monoclinic AgBeAlO3 (space group C2) was studied in ML-DFT-r2SCAN, where its static dielectric constant κ equals 8.2.

Within ML-r²SCAN+U, with HSE06's ε∞, Cs2NaMnO4 (space group P21/m) is found to have a static dielectric constant κ of 8.6.

Within ML-HSEsol, orthorhombic MgCdSe2 (space group Pmn21) is found to have a static dielectric constant κ of 7.9.

Within ML-r²SCAN and r²SCAN+rVV10, monoclinic SrAs2PS8 (space group C2) is found to have a static dielectric constant κ of 10.3.

Within ML-DFT-r2SCAN, CeHf3Ge4O16 (space group I-4m2) is found to have a static dielectric constant κ of 17.7.

triclinic BaTaS2P (space group P-1) was studied in ML-r²SCANh, where its static dielectric constant κ equals 29.2.

SrMg3V4Co6O23 (space group P1) was studied in ML-DFT-r2SCAN, where its static dielectric constant κ equals 11.1.

Within ML-r²SCAN+rVV10, triclinic CdGa2Se3S (space group P1) is found to have a static dielectric constant κ of 9.4.